{"compound": "Ag4HfSe4", "space_group": "I-42m, #121", "system": "missing Ag atom", "method": "ML-r²SCAN+rVV10 with HSE06 band edges", "remark": "further charges may be stable", "transition level above valence band (0/-1) [eV]": 0.1}